Estimated by a model fitted to DFT

At the surrogate r2SCAN+rVV10 level, B2 ErMg (111) on tetragonal TiSb$_2$ (112) shows a separation work of 2.65 J/m2.